Predictions of a model fitted to DFT for real and hypothetical materials (not calculations)

crystal, method, remark, n-SBH [eV]
orthorhombic AlInN2(010) [wurtzite (10-10)] with a hexagonal WC(10-10) overlayer, ML-r2SCAN+rVV10 with HSE06 band edges, this method failed a lab check, 0.28